Machine-learning estimates, not calculations

* SiC [F-43m], mobile interstitial In carrying total charge 0, 3C: ML-r2SCAN migration energy 1.82 eV
* ZnS, N_S–V_S complex in charge state +1, zinc-blende: ML-estimated r2SCAN migration enthalpy 1.98 eV
* wurtzite AlN, B_Al substitution paired with a Te atom occupying a N site: ML-estimated HSE06 binding energy of the pair in charge state 0 1.7 eV
* rhombohedral LaAlO3, complex of tungsten in place of one aluminum atom and a vacant aluminum site: ML-HSE06 binding energy (positive if they attract) (W_Al(+3) + v_Al(-3) → W_Al–v_Al(0)) 1.67 eV
* germanium, Pt on Ge's site next to Si on Ge's site: ML-estimated HSE06 (remark: shallow levels aren't counted) 0/-1 level relative to the VBM 0.47 eV
* diamond cubic Si [Fd-3m], 1NN complex of the Cr_i defect with H at an interstitial site: estimated HSE06 (remark: shallow levels aren't counted) transition level above valence band (+1/0) 0.24 eV
* monoclinic ZrO2, In on Zr's site next to Ta on Zr's site: ML-predicted HSE06 pair binding energy at total charge +1 0.09 eV
* diamond (C), silicon on the carbon site beside chlorine at a carbon site: ML-predicted HSE06 binding energy for all-neutral constituents 0.44 eV
* anatase TiO2, substitutional Re on the Ti site as a nearest neighbour of substitutional F on the O site: ML-HSE06 reaction energy gain for F_O(+1) + Re_Ti(+1) → F_O–Re_Ti(+2) -0.23 eV
* monoclinic HfO2 [P21/c], Br_O-Y_Hf pair: ML-predicted HSE06 (remark: shallow levels aren't counted) E(+4/+2) − E_VBM 0.2 eV
* 2H-WSe2, complex of a single Sr atom replacing W and an extra W atom between lattice sites at nearest-neighbour separation: estimated HSE06 binding energy when E_F lies at mid-gap 2.17 eV
* InP, Nb in interstitial configuration, q = +2, zinc-blende: surrogate r2SCAN migration energy 1.52 eV
* ZnTe [F-43m], O on Te's site next to interstitial Fe: ML-estimated HSE06 binding energy for E_F pinned at the valence band's top 0.28 eV
* rutile GeO2, complex of lithium replacing a germanium atom and tellurium on the oxygen site: ML-estimated HSE06 (remark: shallow levels aren't counted) +5/+4 ionization level above the VBM 0.31 eV
* AlAs [F-43m], migration of the vanadium interstitial, zinc-blende, doubly positive: surrogate r²SCAN migration barrier 1.67 eV
* zinc-blende GaP, Mo on the Ga sublattice in the first coordination shell of one Ag atom in place of a host Ga atom: estimated HSE06 (remark: shallow levels aren't counted) E_C − ε(+1/0) 1.89 eV
* bixbyite In2O3, As_In-W_In pair: surrogate HSE06 (remark: shallow levels aren't counted) ε(+5/+3) above the valence band maximum 1.24 eV
* β-Si3N4, Ca-on-Si substitution next to a vacancy on the Si sublattice: ML-HSE06 binding energy (positive if they attract) (Fermi level at mid-gap) -0.16 eV
* Sc2O3, +2 state of interstitially diffusing Mn, bixbyite: ML-r2SCAN migration barrier 1.05 eV
* HfSiO4 [I41/amd], Y occupying one Hf site adjacent to the Nb-on-Hf substitution: estimated HSE06 (remark: shallow levels aren't counted) thermodynamic 0/-1 level above the valence band 4.06 eV
* zincite (ZnO), Al_Zn-C_O pair: surrogate HSE06 stabilization energy of the pair in Al_Zn(+1) + C_O(-1) → Al_Zn–C_O(0) 0.72 eV
* Hf0.5Zr0.5O2 in hafnia's polar orthorhombic form, with Hf and Zr in alternate (001) planes, V_O-N_i complex: ML-predicted HSE06 (remark: shallow levels aren't counted) position of the +5/+4 level above the VBM 1.24 eV
* α-quartz SiO2, nearest-neighbor pair of a C interstitial and a missing O atom: estimated HSE06 energy gain upon v_O(0) + C_i(-1) → v_O–C_i(-1) 2.32 eV
* rock-salt MgO, 1NN complex of a single Sc atom replacing Mg with Ni at a site normally held by Mg: estimated HSE06 binding energy when E_F lies at the conduction band's bottom 0.82 eV
* crystalline InGaZnO4, with Ga and Zn ordered in rows, Si_Zn-Ta_Zn pair: ML-predicted HSE06 association energy for Si_Zn(+2) + Ta_Zn(+1) + 2 e⁻ → Si_Zn–Ta_Zn(+1) -0.44 eV
* Al2O3 [R-3c], 0 state of Fe on interstitial sites, corundum: ML-predicted HSE06 rate-limiting migration barrier 2.15 eV
* zircon-type ZrSiO4, complex of Sn occupying one Zr site and the Sc_Si substitutional defect at nearest-neighbour separation: ML-predicted HSE06 (remark: shallow levels aren't counted) transition level above valence band (0/-1) 0.8 eV
* SiGe, ordered as zinc blende (the real alloy is random), Be atom at an interstitial site next to an extra, interstitial H atom: estimated HSE06 binding energy (attraction positive) for Be_i(0) + H_i(-1) → Be_i–H_i(-1) 0.62 eV
* h-BN, one C atom in place of a host N atom as a nearest neighbour of F on the N sublattice: surrogate HSE06 (remark: shallow levels aren't counted) transition level above valence band (+1/0) 3.62 eV
* zinc-blende GaSb, Br on the Sb sublattice in the first coordination shell of one H atom in an interstitial position: ML-predicted HSE06 (remark: shallow levels aren't counted) ε(+1/0) − E_V 0.69 eV
* wurtzite GaN, interstitial Ga paired with the H interstitial at nearest-neighbour distance: ML-estimated HSE06 (remark: shallow levels aren't counted) +4/+2 level relative to the VBM 0.91 eV
* rock-salt TaC, Ga_Ta bound to a nearest-neighbour Ta vacancy: ML-r2SCAN hopping barrier for long-range diffusion 4.72 eV